Estimates, from a fitted model

For each compound: ML-estimated highest zone-center phonon frequency [cm-1]; ML-estimated Debye characteristic temperature [K]; ML-estimated room-temperature thermal conductivity [W/(m K)]; ML-estimated atomic volume [Å^3]
NaRhC<sub>2</sub> 1693 360 9.8 14.7
Rb<sub>0.95</sub>Cs<sub>0.05</sub>Cl 128 160 1.98 36
Sr2AgSi3 396 340 1.99 24
Na<sub>2</sub>ReBr<sub>6</sub> 252 130 0.73 30
Sr<sub>2</sub>MnSi<sub>3</sub> (Fddd) 430 350 2.35 23
NCl<sub>3</sub> 995 160 1.58 25
CrIrSb 249 260 6.4 18.2
LuInO<sub>3</sub> 630 400 11.8 13.6
Zn<sub>0.12</sub>Mn<sub>2.88</sub>O<sub>4</sub> (I4<sub>1</sub>/amd) 659 490 4.83 10.9
V4Ho2O13 965 400 3.62 13.3
NdMn<sub>2</sub>Au<sub>2</sub> 204 200 13.6 19.9
CsNaF<sub>3</sub> 392 210 1.19 18.2
Cs3NdGdBr6Cl3 232 140 0.54 36
KHg<sub>2</sub>InTe<sub>4</sub> (I-42m) 185 130 0.443 33
GaI 131 150 1.13 33
Pd<sub>0.04</sub>Zn<sub>0.96</sub>WO<sub>4</sub> 902 370 3.03 11.2